Estimates for ideal, clean interfaces

Crystal, Theory, Remark, Interfacial work of separation [J/m²]
Fm-3m Co(111) on Pa-3 RuTe2(100), ML-r2SCAN+rVV10, this method failed a lab check: work of separation, 1.8